Compound, Symmetry, System, Theory, Remark, Result
Zn0.25Mg0.75S0.4375Te0.5625/GaSb interface (substrate: GaSb(001)), -, -, ML-HSE06+SOC, this method failed a lab check, Ec(GaSb) - Ec(Zn0.25Mg0.75S0.4375Te0.5625) -0.42 eV
Ga2ZnSnS4, I-4, "neutral missing Ga atom (v_Ga), at the Ga-rich extreme", ML-DFT-r2SCAN, -, formation energy E_f 1.70 eV
BaRh2O4, P4122, -, "ML-r2SCAN, quasi-harmonic to first order", -, average linear CTE at 300 K (r2SCAN) 6.9 ×10⁻⁶ K⁻¹
"Ge-Te-Ag glass (36 at.% Te and 27 at.% Ag, balance Ge)", -, -, ML-r2SCAN+rVV10, a learned potential made the glass, per-atom formation energy 0.08 eV per atom
CaGeN2 (0 1 0) surface, Pna2_1, from the bulk band edges, ML-DFT-r2SCAN, -, IP 4.49 eV
"SiLaTaON glass (19.6 at.% Si, 18 at.% La, 2.4 at.% Ta, 36 at.% O and 24 at.% N)", -, -, ML-DFT-r2SCAN, a learned potential made the glass, ΔE_form -2.52 eV per atom
P-3m1 SrZn2As2(10-11) on I4/mmm Sr4As2O(001), -, -, ML-r2SCAN+rVV10 with HSE06 band edges, -, Ev(SrZn2As2) - Ev(Sr4As2O) 0.72 eV
Ni3B–CdSe (0001) interface, -, -, ML-r2SCAN with HSE06 band edges, this method failed a lab check, Schottky barrier height for electrons -0.19 eV
CsK3Cu12O8, Cmcm, -, ML-DFT-HSE06, -, estimated VBM–CBM gap 2.55 eV
crystalline MoWN2 on amorphous SiO2, -, -, ML-DFT-r2SCAN, a learned potential made the glass, work of separation with slabs frozen at the interface geometry 1.12 J m-2
ErNaO2, R-3m, -, ML-DFT-r2SCAN, -, "isotopically pure average lattice thermal conductivity at 300 K (r2SCAN, BTE) 9.5 W/m·K"
amorphous Se37Sb30Te33, -, -, ML-r2SCAN+rVV10, a learned potential made the glass, density 5.48 g cm⁻³
Cd4Hg2Te3S3, P-4, "(112) surface, from the bulk band edges", ML-DFT-r2SCAN, -, IP 5.57 eV
YNi3 on AlSb(001), -, -, ML-r2SCAN with HSE06 band edges, this method failed a lab check, Schottky barrier height for electrons 0.64 eV
Ga13BiAs12, R3, Bi on the As site (Bi_As), ML-DD-RSH-CAM, further charges may be stable, charge-state transition level (0/+) referenced to the VBM 0.01 eV
C16H10ClPO2, P-1, -, ML-DFT-HSE06, -, estimated VBM–CBM gap 3.90 eV
SrCaPd2Pt2, P-3m1, -, ML-DFT-r2SCAN, -, modulus of elasticity in shear 36.0 GPa
PdC3O8, Cmmm, temperature: 300, ML-DFT-r2SCAN, -, "isotopically pure average lattice thermal conductivity at 300 K (r2SCAN, BTE) 6.9 W/m·K"
Ba3Sc2As4, C2/m, -, ML-r2SCAN+rVV10, -, hole effective mass 0.85 m₀
Hf2Ni7Ag6Sn3O20, I-4, -, ML-r2SCAN+U, -, modulus of elasticity in shear 41.6 GPa
Ba4As2O, I4/mmm, -, ML-r2SCAN+rVV10, -, electron effective mass 0.29 m₀
"lutetium hafnium zirconium oxide glass (Hf/(Lu+Hf+Zr) = 0.21, Zr/(Lu+Hf+Zr) = 0.16)", -, -, ML-r2SCAN+rVV10, a learned potential made the glass, density 8.71 g cm⁻³
a-ZrO2 with a MnMo metal gate, -, -, ML-DFT-r2SCAN, a learned potential made the glass; this method failed a lab check, effective work function 4.08 eV
Na2Li2In15, R-3m, -, ML-DFT-r2SCAN, -, resistivity ρ at 300 K 39.6 μΩ·cm